Machine-learning estimates, not calculations

## P21 Te2O5(001) on P-31m PbSb2O6(11-20)
surrogate r2SCAN+rVV10 results
W_sep: 1.31 J/m^2

## orthorhombic V6Si5(011)/orthorhombic PtGe(101)
surrogate r2SCAN+rVV10 results
W_sep: 3.16 J/m^2

## Pm-3m YbIn(100) on P4mm BaTiO3(100)
surrogate r2SCAN+rVV10 results
remark: this method failed a lab check: work of separation
W_sep: 2.58 J/m^2

## bcc K(110)/ferroelectric orthorhombic ZrO2(110)
surrogate r2SCAN+rVV10 results
remark: this method failed a lab check: work of separation
W_sep: 0.67 J/m^2

## Pm-3m SrTl(110) on I-42d CuInS2(101)
surrogate r2SCAN+rVV10 results
remark: this method failed a lab check: work of separation
W_sep: 1.57 J/m^2

## cubic GeTe(100)/trigonal TiS2(0001)
surrogate r2SCAN+rVV10 results
W_sep: 0.47 J/m^2

## cubic CuCl(100)/rhombohedral La4Ti3O12(10-14)
surrogate r2SCAN+rVV10 results
W_sep: 0.93 J/m^2

## trigonal PtSe2(0001)/tetragonal Li2CN2(101)
surrogate r2SCAN+rVV10 results
remark: this method failed a lab check: work of separation
W_sep: 0.31 J/m^2

## Pm-3m TiTc(100) on I-4 Cu2ZnSnS4(001)
surrogate r2SCAN+rVV10 results
remark: this method failed a lab check: work of separation
W_sep: 3.3 J/m^2

## rhombohedral Sb2Te3(0001)/antifluorite Mg2Si(111)
surrogate r2SCAN+rVV10 results
W_sep: 0.7 J/m^2

## D022 NbGa3(101)/tetragonal W5Si3(100)
surrogate r2SCAN+rVV10 results
W_sep: 2.8 J/m^2

## I4/mmm WSi2(110) on P63/mmc Ta2AlC(0001)
surrogate r2SCAN+rVV10 results
W_sep: 5.13 J/m^2